Estimates, from a fitted model

# ML-estimated dielectric constant; ML-estimated bulk modulus B [GPa]
SrZn<sub>2</sub>Si<sub>2</sub>P<sub>6</sub>O<sub>22</sub>: 6.5 77
MgGaPS5: 8.0 34.5
SrIn<sub>3</sub>H<sub>5</sub>O<sub>8</sub>: 14 89
HfSnO<sub>4</sub>: 16 208
rhombohedral FeTiF<sub>6</sub> (R-3): 8 14.6
CdYBrO<sub>2</sub>: 14 73
MgGeAs<sub>2</sub>: 12 63
K<sub>6</sub>La<sub>6</sub>Mo<sub>3</sub>Nb<sub>2</sub>O<sub>26</sub>: 20 70